C16H14BN6Tl (space group P21) by ML-HSE06 → enthalpy of formation 0.02 eV atom⁻¹
cubic Li2Te(111)/tetragonal Ba3SiO5(110) stack by ML-r2SCAN+rVV10 with HSE06 band edges → band offset VBM(Li2Te) − VBM(Ba3SiO5) 1.08 eV